Calculated results with some random noise added

{"formula": "monoclinic HfO2", "case": "interstitial O next to interstitial O", "xc": "approximate HSE06", "binding energy with the Fermi level at the host's own trapped hole's level [eV]": -1.1}
{"formula": "4H-SiC", "case": "substitutional Si on the C site in the first coordination shell of one N atom in place of a host C atom", "xc": "approximate HSE06", "binding energy (positive if they attract) (between neutral defects) [eV]": 0.58}